Estimates for ideal, clean interfaces

| Compound | Method | Remark | Work of interfacial separation [J m⁻²] |
|---|---|---|---|
| hexagonal ZrTe(10-10)/cubic MgAg(111) | ML-r²SCAN+rVV10 | - | 1 |
| orthorhombic FeAs<sub>2</sub>(101)/orthorhombic SrHfO<sub>3</sub>(010) | ML-r²SCAN+rVV10 | - | 1 |
| P-62m CaAgAs(10-10) on F-43m ZnTe(111)B | ML-r²SCAN+rVV10 | - | 1 |
| cubic Fe(110)/cubic NdMg<sub>2</sub>(110) | ML-r²SCAN+rVV10 | - | 2.9 |
| cubic PaN(100)/tetragonal Bi<sub>2</sub>OS<sub>2</sub>(001) | ML-r²SCAN+rVV10 | this method failed a lab check: work of separation | 1.8 |
| Pm-3m TbZn(100) on R-3m PtCoO2(01-12) | ML-r²SCAN+rVV10 | - | 3.9 |
| cubic FeRh(111)/hexagonal ZrB<sub>2</sub>(0001) | ML-r²SCAN+rVV10 | - | 4.7 |
| hexagonal NbSe<sub>2</sub>(0001)/orthorhombic Ag<sub>3</sub>Sn(100) | ML-r²SCAN+rVV10 | - | 0.9 |
| tetragonal Ni<sub>3</sub>P(110)/cubic ScNi<sub>2</sub>(111) | ML-r²SCAN+rVV10 | - | 3.6 |
| hexagonal PdTe(10-11)/rhombohedral Mo<sub>3</sub>Te<sub>4</sub>(01-12) | ML-r²SCAN+rVV10 | - | 0.6 |
| tetragonal TaP(101)/orthorhombic SrY<sub>2</sub>O<sub>4</sub>(100) | ML-r²SCAN+rVV10 | this method failed a lab check: work of separation | 1.4 |
| cubic ZrIr<sub>3</sub>(111)/cubic CdTe(111)A | ML-r²SCAN+rVV10 | this method failed a lab check: work of separation | 1.7 |